Approximate values from a learned model for known or invented materials

ML-r2SCAN+rVV10 with HSE06 band edges predicts that RuAl(110) on top of ZnF$_{2}$(110) (rutile type) has a Schottky barrier height for electrons of 1.46 eV.
ML-r2SCAN+rVV10 with HSE06 band edges gives Ni(001) on top of YAlO$_{3}$(100) (orthorhombic perovskite type) a Schottky barrier height for electrons of 3.29 eV.
ML-r2SCAN+rVV10 with HSE06 band edges predicts that TiN(001) on top of LaAlO$_{3}$(10$\bar{1}$0) (rhombohedral perovskite type) has a Schottky barrier height for electrons of 0.88 eV.
ML-r2SCAN+rVV10 with HSE06 band edges gives Bi(0001) on top of SrO-ended SrTiO$_{3}$(001) (cubic perovskite type) a Schottky barrier height for electrons of 2.10 eV.